Output of a DFT surrogate (not first-principles results)

When SrTiN2 (001) (P4/nmm)/ZnTe (110) (F-43m) is calculated with ML-r²SCAN+rVV10 (remark: this method failed a lab check), the work of interfacial separation is 0.4 J m-2.
When AuSn (10-11) (P63/mmc)/BaCeO3 (010) (Pnma) is calculated with ML-r²SCAN+rVV10 (remark: this method failed a lab check), the work of interfacial separation is 1.0 J m-2.
When GaN (11-20) (P63mc)/Pd (111) (Fm-3m) is calculated with ML-r²SCAN+rVV10 (remark: this method failed a lab check), the work of interfacial separation is 2.7 J m-2.
When B13C2 (01-12) (R-3m)/AlAs (110) (F-43m) is calculated with ML-r²SCAN+rVV10 (remark: this method failed a lab check), the work of interfacial separation is 2.2 J m-2.
When PrB6 (111) (Pm-3m)/RbDyO2 (0001) (R-3m) is calculated with ML-r²SCAN+rVV10 (remark: this method failed a lab check), the work of interfacial separation is 0.4 J m-2.
We ran ML-r²SCAN+rVV10 on Zr (0001) (P63/mmc)/GaS (0001) (P63/mmc) (remark: this method failed a lab check) and found that its work of interfacial separation is 2.2 J m-2.
When Pm-3m YPd3(100) on P63/mmc Re(0001) is calculated with ML-r²SCAN+rVV10 (remark: this method failed a lab check), the work of interfacial separation is 4.2 J m-2.
When PdSi (101) (Pnma)/Lu2SiO5 (20-1) (C2/c) is calculated with ML-r²SCAN+rVV10 (remark: this method failed a lab check), the work of interfacial separation is 1.1 J m-2.